Output of a DFT surrogate for materials that may not exist (not calculations)

CaPt₃As in Cm by ML-DFT-r2SCAN -> stiffness coefficient c13 110 GPa
RbLa2Zr8Ge6 in P321 by ML-DFT-r2SCAN -> stiffness coefficient c13 36 GPa